Machine-learning estimates for possibly hypothetical materials (not first-principles results).

[ML-r2SCAN] RuNiN (015) [Imm2, orthorhombic]: surface energy = 1.73 J/m²
[ML-r2SCAN] Ca₃Y₉Al₂Fe₄ [P4/m, tetragonal]: plasma frequency = 1.53 eV